Surrogate-model predictions

ML-estimated HSE06 run on ferroelectric orthorhombic HfO2, F_O substitution paired with Mo substituting for Hf finished: binding energy (positive if they attract) (F_O(+1) + Mo_Hf(+1) → F_O–Mo_Hf(+2)) = -0.14 eV
ML-estimated HSE06 run on cubic Sc2O3 (space group Ia-3), Sr substituting for Sc paired with a vacant Sc site at nearest-neighbour distance finished: binding energy of the neutral pair = 1.49 eV
ML-estimated HSE06 run on InGaZnO4 (space group P2/m), Sc substituting for Ga beside substitutional F on the O sublattice, an ordered alloy finished: binding energy of the complex formed via F_O(+1) + Sc_Ga(0) → F_O–Sc_Ga(+1) = 0.14 eV
ML-estimated HSE06 run on 4H-SiC, substitutional phosphorus on the silicon sublattice paired with a carbon vacancy finished: binding energy (positive if they attract) (P_Si(+1) + v_C(-1) → P_Si–v_C(0)) = 1.98 eV
estimated HSE06 run on 2H-WSe2, Ti substituting for W and Si at a site normally held by W side by side finished: binding energy (positive if they attract) (between neutral defects) = 0.13 eV
surrogate HSE06 run on hexagonal La2O3, substitutional P on the La sublattice next to Se in place of one O atom finished: energy gain upon P_La(+2) + Se_O(+4) → P_La–Se_O(+6) = 0.7 eV
ML-predicted HSE06 run on Hf0.5Zr0.5O2 in hafnia's polar orthorhombic form, with Hf and Zr in alternate (001) planes, W_Hf-Cu_i pair finished: energy gain upon W_Hf(-1) + Cu_i(+1) → W_Hf–Cu_i(0) = 0.72 eV
estimated HSE06 run on h-BN (space group P63/mmc), Be_B substitution beside As replacing a B atom finished: neutral-state association energy = 3.11 eV
estimated HSE06 run on germanium, nearest-neighbour pair of Li at an interstitial site and a single Ag atom replacing Ge finished: pair binding energy for a Fermi level at the valence band's top = 0.4 eV
ML-HSE06 run on bixbyite Y2O3, Ge_Y-S_O pair finished: energy gain upon Ge_Y(+1) + S_O(0) → Ge_Y–S_O(+1) = 1.42 eV
surrogate HSE06 run on monoclinic Ga2O3, Ni at an interstitial site adjacent to Hf occupying one Ga site finished: binding energy (positive if they attract) (between neutral defects) = 0.05 eV
ML-predicted HSE06 run on zinc-blende AlAs (space group F-43m), Hf_Al-N_i pair finished: pair binding energy (Hf_Al(+1) + N_i(-1) → Hf_Al–N_i(0)) = 1 eV
ML-estimated HSE06 run on zinc-blende GaP, Al on the Ga site paired with substitutional Sn on the Ga sublattice finished: binding energy of the complex formed via Al_Ga(0) + Sn_Ga(+1) → Al_Ga–Sn_Ga(+1) = 0.02 eV
ML-estimated HSE06 run on β-Si3N4 (space group P63/m), Te on N's site next to interstitial O finished: complex binding energy, Te_N(+1) + O_i(-1) → Te_N–O_i(0) = 2.01 eV
ML-HSE06 run on zinc-blende BAs, Ga at a site normally held by B immediately neighbouring the S-on-As substitution finished: binding energy (positive if they attract) (Ga_B(0) + S_As(+1) → Ga_B–S_As(+1)) = 0.39 eV
ML-predicted HSE06 run on cubic ZnS, 1NN complex of the Ge_Zn substitutional defect with O occupying one S site finished: binding energy (positive if they attract) (Ge_Zn(+2) + O_S(0) → Ge_Zn–O_S(+2)) = 0.27 eV
estimated HSE06 run on wurtzite GaN (space group P63mc), P on N's site next to Y on Ga's site finished: E_B (neutral) = -0.44 eV
estimated HSE06 run on rutile SnO2, complex of magnesium at a tin site and substitutional sodium on the tin sublattice finished: stabilization energy of the pair in Mg_Sn(-1) + Na_Sn(-1) → Mg_Sn–Na_Sn(-2) = 1.1 eV
surrogate HSE06 run on zinc-blende GaAs, 1NN complex of W at a site normally held by Ga with a single B atom replacing Ga finished: binding energy associated with B_Ga(0) + W_Ga(-1) → B_Ga–W_Ga(-1) = 0.02 eV
ML-predicted HSE06 run on tetragonal SrTiO3 (space group I4/mcm), I_O-Sb_Sr complex finished: binding energy for E_F pinned at the conduction band's bottom = 0.44 eV
ML-estimated HSE06 run on wurtzite AlN, Mg_Al substitution paired with a scandium atom occupying an aluminum site finished: Fermi-level-dependent binding energy at mid-gap = 0 eV
ML-HSE06 run on In0.5Ga0.5As, with In and Ga in alternate (001) planes (the real alloy is mostly random), complex of B replacing an In atom and Sn replacing an In atom finished: binding energy (positive if they attract) (B_In(0) + Sn_In(+1) → B_In–Sn_In(+1)) = -0.05 eV
ML-predicted HSE06 run on wurtzite ZnO (space group P63mc), nearest-neighbour configuration of S occupying one O site and substitutional B on the Zn site finished: neutral binding energy = 0.39 eV
estimated HSE06 run on zinc-blende CdTe (space group F-43m), I on Te's site next to interstitial Li finished: pair binding energy for a Fermi level at the valence band's top = -0.3 eV
ML-predicted HSE06 run on cuprite Cu2O, Ta_Cu substitutional defect adjacent to one H atom in an interstitial position finished: Fermi-level-dependent binding energy at mid-gap = 1.09 eV
ML-predicted HSE06 run on C (space group Fd-3m), nearest-neighbor pair of barium replacing a carbon atom and substitutional boron on the carbon sublattice finished: binding energy (Fermi level at the valence band's top) = 3.91 eV
ML-predicted HSE06 run on α-Al2O3, one Be atom in place of a host Al atom paired with one F atom in an interstitial position at nearest-neighbour distance finished: pair binding energy at total charge -2 = -0.24 eV
ML-HSE06 run on bixbyite In2O3, nearest-neighbor pair of a Mn atom at an interstitial site and Ga at an In site finished: binding energy (positive if they attract) (Fermi level at mid-gap) = 0.57 eV
ML-HSE06 run on alpha-quartz GeO2 (space group P3121), Cl on O's site next to interstitial Co finished: energy lowering upon pairing, Cl_O(+1) + Co_i(+1) → Cl_O–Co_i(+2) = -0.72 eV
ML-predicted HSE06 run on α-quartz SiO2, nearest-neighbour pair of Zr at a site normally held by Si and one I atom in place of a host O atom finished: binding energy (positive if they attract) (I_O(+2) + Zr_Si(0) + h⁺ → I_O–Zr_Si(+3)) = 1.91 eV
ML-estimated HSE06 run on zinc-blende InP (space group F-43m), extra Na atom between lattice sites paired with the Be_In substitutional defect at nearest-neighbour distance finished: binding energy with pair and constituents neutral = 1.74 eV
ML-predicted HSE06 run on cubic GaSb, complex of Ga in place of one Sb atom and a Cl atom at an interstitial site finished: equilibrium binding energy at mid-gap = 1.02 eV